Predictions of a model fitted to DFT for materials that may not exist (not first-principles results):

compound, method, interfacial energy [J/m2]
ScB12 contact on 6H-SiC(0001), ML-r2SCAN meta-GGA, 1.36
ScIr2 on ZnS(001), ML-r2SCAN meta-GGA, 0.03
LaSi on 4H-SiC(000-1), ML-r2SCAN meta-GGA, 1.77
Pt2Ga3 contact on CdSe(10-10), ML-r2SCAN meta-GGA, 0.71
YIr2 contact on O-terminated diamond(001), ML-r2SCAN meta-GGA, -2.98
TiIr contact on Si(001), ML-r2SCAN meta-GGA, 0.55
Hf4CuSi4 contact on GaSb(001), ML-r2SCAN meta-GGA, 0.89
ScPd contact on InAs(001), ML-r2SCAN meta-GGA, -0.07
Yb contact on O-terminated diamond(001), ML-r2SCAN meta-GGA, -6.22
Ir contact on 4H-SiC(0001), ML-r2SCAN meta-GGA, 0.08
Ta2AlC contact on In2AsP(110), ML-r2SCAN meta-GGA, 0.53
YGa6 contact on AlSb(001), ML-r2SCAN meta-GGA, 0.09